| compound | symmetry | functional | n_max − n_min |
|---|---|---|---|
| orthorhombic rubidium uranium fluoride (Rb2UF8) | Imm2 | ML-HSE06 | 0.053 |
| Ni2TeWN2O11 | Amm2 | ML-HSE06 | 0.201 |
| tetragonal GaGeMoN6 | P42nm | ML-r2SCAN+U and HSE06 | 0.227 |
| orthorhombic K5SbO4F2 | Amm2 | ML-r2SCAN | 0.011 |
| Mg3PdH4 | Cmcm | ML-r2SCAN | 0.569 |
| orthorhombic potassium sodium platinum selenide (K2NaPtSe4) | Fddd | ML-r2SCAN and r2SCAN+rVV10 | 1.017 |
| hexagonal In2SiBSb3O14 | P63/m | ML-HSE06 | 0.036 |
| rhombohedral Ba4Ni2B3C9O15P9 | R3 | ML-HSE06, of the electrons alone, at long wavelengths | 0.114 |
| monoclinic BiAsO5 | Cc | ML-r2SCAN+U and HSE06 | 0.148 |
| tetragonal Ag5(PO4)Te | P4/nmm | ML-r2SCAN | 0.124 |
| orthorhombic magnesium titanium lead oxide (MgTi3Pb3O11) | Pbam | ML-r2SCAN | 0.071 |
| orthorhombic InAlSiO5 | Pnnm | ML-HSE06, on the structure from r2SCAN+U, of the electrons alone, at long wavelengths | 0.030 |
| Pt2B2O7 | P21/m | ML-HSE06, of the electrons alone, at long wavelengths | 0.264 |
| monoclinic Ce3Si2S8Cl | C2/c | ML-HSE06 | 0.056 |
| tetragonal SrCa7Cd8Si16As32 | I-4 | ML-r2SCANh, of the electrons alone, at long wavelengths | 0.055 |
| MnFe3MoO9 | P63mc | ML-HSE06, on the structure from r2SCAN+U, of the electrons alone, at long wavelengths | 0.123 |
| monoclinic calcium tin oxide (Ca2Sn3O8) | C2/m | ML-HSE06 | 0.116 |
| GaCrSbO6 | P42nm | ML-HSE06 | 0.075 |
| Sr2ZnGe3(PO4)6 | P1 | ML-r2SCAN | 0.022 |
| monoclinic POF | P21 | ML-r2SCAN and r2SCAN+rVV10 | 0.254 |
| monoclinic Cs2MoO2Br4 | P21/c | ML-HSE06 | 0.079 |
| Y2GaBO6 | I4/m | ML-r2SCANh, of the electrons alone, at long wavelengths | 0.035 |
| monoclinic chromium vanadium oxide (CrV3O9) | C2/c | ML-r2SCANh, of the electrons alone, at long wavelengths | 0.050 |
| triclinic Sc2GeSe5 | P-1 | ML-r2SCAN and r2SCAN+rVV10 | 0.329 |